* ReSi/N-terminated diamond(100) interface: ML-DFT-r2SCAN interfacial energy 3.40 J/m²
* P6₃mc CdS(0001)A/Pm3̄m Na₃OCl(110): ML-r²SCAN+rVV10 with HSE06 band edges valence band discontinuity ΔE_v (positive if higher in CdS) -0.01 eV
* stack with a mixed oxide of beryllium (50%) and holmium (50%) between amorphous SiO₂ and amorphous HfO₂: ML-DFT-r2SCAN (remark: a learned potential made the glass; this method failed a lab check; the HfO2 is largely crystalline) Vth change -0.183 V
* Cr₃Gd₂S₁₂ (P4/nmm): ML-r²SCAN+rVV10 shear modulus 33.7 GPa